# Machine-learning estimates for possibly hypothetical materials (not simulated directly)

ML-DFT (r2SCAN) run on a-Ti–Hf–La–O (26.4 at.% Ti, 4.1 at.% Hf, 3.4 at.% La and 66.1 at.% O) (remark: a learned potential made the glass) finished: zero-frequency dielectric constant = 29